Surrogate-model predictions

Crystal & Symmetry & System & Theory & Remark & Result \\
\hline
ZnTe & - & interstitially diffusing Al carrying total charge +1, zinc-blende & ML-estimated HSE06 & - & activation energy for migration 0.96 eV \\
BN & F-43m & O_N-Mn_i pair & ML-estimated HSE06 & shallow levels aren't counted & 0/-1 transition level relative to the CBM (downward) 0.23 eV \\
3C-SiC & - & nearest-neighbour pair of a single Si interstitial and substitutional Bi on the C site & estimated HSE06 & shallow levels aren't counted & ε(+2/+1) referenced to the valence band edge 1.62 eV \\
β-Ga2O3 & - & As_O-Ti_Ga pair & ML-HSE06 & shallow levels aren't counted & transition level above valence band (+1/0) 2.08 eV \\